Surrogate-model predictions

Rh(001) bonded to TiO2-terminated SrTiO3(001) was studied in ML-predicted r2SCAN+rVV10 (remark: this method failed a lab check: a work of adhesion's change between two substrates), where its interfacial work of separation equals 1.7 J m⁻². Within ML-predicted r2SCAN+rVV10, V(110) bonded to V-terminated V3Si(001) (remark: this method has passed no lab check, and failed one on pairs that react) is found to have an interfacial work of separation of 5 J m⁻². NaF(100) [Fm-3m] on top of BaHBr(001) [P4/nmm] was studied in ML-predicted r2SCAN+rVV10, where its interfacial work of separation equals 0.3 J m⁻². Nb2GaC(10-10) [P63/mmc] on top of CoSi2(111) [Fm-3m] was studied in ML-predicted r2SCAN+rVV10, where its interfacial work of separation equals 2.4 J m⁻². Within ML-predicted r2SCAN+rVV10, Pmmn Ag3Sn(100) on Pmmn Cu3Ge(100) is found to have an interfacial work of separation of 1.9 J m⁻². NbAs2(10-1) [C2/m] on top of WN(0001) [P-6m2] was studied in ML-predicted r2SCAN+rVV10, where its interfacial work of separation equals 3.1 J m⁻². LaZn5(11-21) [P6/mmm] on top of TeO3(01-12) [R-3c] was studied in ML-predicted r2SCAN+rVV10 (remark: this method failed a lab check: work of separation), where its interfacial work of separation equals 4.4 J m⁻². Within ML-predicted r2SCAN+rVV10, SiGe(110) [F-43m] on top of ZnSnO3(11-20) [R3c] is found to have an interfacial work of separation of 2 J m⁻².